Crystal & Symmetry & Method & G [GPa] \\
\hline
orthorhombic K$_3$Al$_2$P$_3$O$_{12}$ & Pna2$_1$ & ML-r²SCAN+rVV10 & 25.5 \\